# Machine-learning estimates

With ML-DFT (r2SCAN), we obtain for the (111) surface of RuV3 (space group Fm-3m) a WF of 3.85 eV.